Surrogate-model predictions

ML-predicted r²SCAN+rVV10 gives the LaPb3(111)/Sn(101) interface a work of separation of 1.1 J/m².
ML-predicted r²SCAN+rVV10 gives P-3m1 SrMg2As2(0001) on Fm-3m Na2S(111) a work of separation of 0.98 J/m².
ML-predicted r²SCAN+rVV10 gives Pnma MoGe2(100) on Cmcm CaSO4(001) (remark: this method failed a lab check: work of separation) a work of separation of 0.23 J/m².
ML-predicted r²SCAN+rVV10 predicts that the Li(110)/Zn2PN3(100) interface (remark: this method failed a lab check: work of separation) has a work of separation of 1.61 J/m².
ML-predicted r²SCAN+rVV10 predicts that the LaOF(100)/Ge3N4(10-10) interface has a work of separation of 1.99 J/m².
ML-predicted r²SCAN+rVV10 gives the InF3(0001)/MgPdF6(0001) interface a work of separation of 0.77 J/m².
ML-predicted r²SCAN+rVV10 gives Pt(001) on Ti5Si3(10−10) (Mn5Si3 structure) (remark: this method has passed no lab check, and failed one on pairs that react) a work of separation of 5.48 J/m².
ML-predicted r²SCAN+rVV10 gives the PrOCl(001)/Ge(111) interface a work of separation of 0.28 J/m².
ML-predicted r²SCAN+rVV10 predicts that the PtTe(0001)/Hf2S(0001) interface has a work of separation of 2.3 J/m².
ML-predicted r²SCAN+rVV10 gives Fdd2 Sr3P4(110) on P4mm PbTiO3(100) a work of separation of 1.23 J/m².
ML-predicted r²SCAN+rVV10 gives I-42d AgGaSe2(103) on R-3m LiRhO2(0001) a work of separation of 0.49 J/m².
ML-predicted r²SCAN+rVV10 gives the NiMnSb(100)/Fe(110) interface a work of separation of 3.63 J/m².
ML-predicted r²SCAN+rVV10 gives the CrB(010)/CoAl(110) interface a work of separation of 4.64 J/m².
ML-predicted r²SCAN+rVV10 gives the Cu2ZnGeTe4(001)/LaOCl(001) interface a work of separation of 0.38 J/m².
ML-predicted r²SCAN+rVV10 predicts that Hf(0001) on NaTaO3(120) (orthorhombic perovskite structure) (remark: this method failed a lab check: a work of adhesion's change between two substrates) has a work of separation of 2.37 J/m².
ML-predicted r²SCAN+rVV10 gives the PtCoO2(0001)/hexagonal NbN(10-10) interface a work of separation of 4.39 J/m².
ML-predicted r²SCAN+rVV10 gives the ScAlN2(100) [wurtzite (11-20)]/ZnCr2O4(111) interface a work of separation of 2.31 J/m².
ML-predicted r²SCAN+rVV10 predicts that the YRh2(111)/SrMg2As2(0001) interface (remark: this method failed a lab check: work of separation) has a work of separation of 2.08 J/m².
ML-predicted r²SCAN+rVV10 predicts that the Y(0001)–ZrSi2(001) interface (remark: this method has passed no lab check, and failed one on pairs that react) has a work of separation of 2.78 J/m².
ML-predicted r²SCAN+rVV10 predicts that the In(001)/Sb2Te(0001) interface has a work of separation of 0.5 J/m².
ML-predicted r²SCAN+rVV10 predicts that the BaNb7O9(001)/BaAg5(0001) interface has a work of separation of 1.17 J/m².
ML-predicted r²SCAN+rVV10 predicts that P4/mmm FePd(001) on Fm-3m Pt(100) has a work of separation of 5.7 J/m².
ML-predicted r²SCAN+rVV10 gives Pm-3m CoGa(110) on Fm-3m NaBr(110) (remark: this method failed a lab check: work of separation) a work of separation of 0.63 J/m².
ML-predicted r²SCAN+rVV10 predicts that I4/mmm HfH2(101) on Pnma Cr3C2(100) has a work of separation of 3.43 J/m².
ML-predicted r²SCAN+rVV10 predicts that the ThRh3(100)/ScPt3(100) interface has a work of separation of 5.41 J/m².
ML-predicted r²SCAN+rVV10 predicts that the TiO2(100) [P42/mnm]/MgTe(10-10) interface has a work of separation of 0.46 J/m².
ML-predicted r²SCAN+rVV10 gives the Ag2F(01-11)/RbLaO2(0001) interface (remark: this method failed a lab check: work of separation) a work of separation of 0.53 J/m².
ML-predicted r²SCAN+rVV10 gives the LaS(100)/RbDyO2(10-11) interface (remark: this method failed a lab check: work of separation) a work of separation of 0.86 J/m².
ML-predicted r²SCAN+rVV10 gives Pnma Sb2S3(100) on R3c BiFeO3(11-20) a work of separation of 0.57 J/m².
ML-predicted r²SCAN+rVV10 gives the Zr3Si(100)/Ca3Ti2O7(100) interface (remark: this method failed a lab check: work of separation) a work of separation of 2.09 J/m².
ML-predicted r²SCAN+rVV10 gives V(110) on Ga2O3(010) (β-gallia structure) (remark: this method failed a lab check: a work of adhesion's change between two substrates) a work of separation of 3.91 J/m².
ML-predicted r²SCAN+rVV10 gives the HoNiSb(110)/CoF2(100) interface a work of separation of 1.54 J/m².